ML estimates for materials that may not exist.

[ML-DFT-r2SCAN] trigonal La₈Mg₂Sb (space group P-3m1, No. 164): reflectivity for light of wavelength 450 nm = 61 %